# Neural-network predictions for known or invented materials (not first-principles results)

crystalline Zn on amorphous HfO2 with 2 O/nm² between them by ML-r2SCAN meta-GGA (remark: a learned potential made the glass; this method failed a lab check) → effective gate work function φ$_m$,eff 4.36 eV
PdTa on amorphous SiO2 by ML-r2SCAN meta-GGA (remark: a learned potential made the glass; this method failed a lab check) → effective gate work function φ$_m$,eff 4.33 eV